Note: every value here is a machine-learned estimate of the named method's result; none was calculated or measured. Some random noise has been added.

ML-predicted r2SCAN puts the relaxed work of separation (cost per unit area of detaching the film, with the impurity on the more favourable face) for wurtzite-type AlN(11-20) coated with Re(0001), with 0.62 ML of S at the boundary (remark: not checked against measurements) at 0.4 J/m2.
For the separation energy per unit area (after relaxation, impurity kept on the side that minimizes the energy) for Pd(001) bonded to B-ended CuAl2-type Mo2B(001) with S at an areal density of 9.8 nm^-2 in between (remark: not checked against measurements), the ML-predicted r2SCAN value is about 1.06 J/m2.
The ML-predicted HSE06 functional places the binding energy (separated minus paired, all defects neutral) for silicon with substitutional S on the Si site sitting right next to the In_Si substitutional defect at 2.2 eV.
Going by ML-predicted HSE06, the total neutral-cluster binding energy for a vacancy whose nearest neighbours include one Si and one Mg in germanium should be about 1.88 eV.
Applied to Hf-ended orthorhombic perovskite-type SrHfO3(101) coated with Ni(111), with 12.8 atoms/nm² of B at the boundary (remark: not checked against measurements), ML-predicted r2SCAN gives the work of separation (relaxed, with the impurity staying on whichever surface gives the lower energy) as 1.3 J/m².
